Read every value below as a machine-learned estimate of what the stated method would give, not as a calculation or measurement. Some random noise has been added.

In the case of an extra Co atom between lattice sites and one Au atom in an interstitial position on neighbouring sites in SiGe, ordered as zinc blende (the real alloy is random), the neutral-state binding energy from ML-HSE06 is 1.15 eV.
System: an interstitial Cr atom held at the dopant-decorated vacancy Sb3V in silicon (remark: all defects neutral); functional: ML-HSE06; binding energy of the added interstitial: 1.9 eV.
With exchange and correlation described by ML-HSE06, the binding energy of the added interstitial for the Nb_i defect attached to the dopant-decorated vacancy N3V in Ge (Fd-3m) (remark: all defects neutral) is 4.0 eV.
[ML-HSE06] The binding energy (cost of moving the two defects far apart, all species neutral) for a pair of adjacent defects in SiGe (F-43m) comprising one W atom in place of a host Ge atom and Br occupying one Si site is about 1.5 eV.
Checked the ML-HSE06 pair binding energy for one Ga atom in place of a host Si atom as a nearest neighbour of Co at a site normally held by Si in Si (Fd-3m) (remark: all defects neutral) and got about -0.05 eV.
